{"compound": "BiLi3Se3", "space_group": "#162", "system": "neutral V(Li) defect", "method": "ML-r2SCAN+rVV10", "ΔM_tot per vacancy [Bohr magnetons]": 0.240}
{"compound": "Zr5Ag4Sn", "space_group": "P4/mmm", "method": "ML-DFT (r2SCAN)", "width of the hyperbolic region [eV]": 0.000}
{"compound": "La6NTe5", "space_group": "#12", "method": "ML-DFT (r2SCAN)", "predicted band gap including spin-orbit coupling [eV]": 0.00}
{"compound": "MgZrS3", "space_group": "P21/m", "method": "ML-r2SCAN+rVV10", "vib. free energy (200 K) [meV per atom]": 25.7}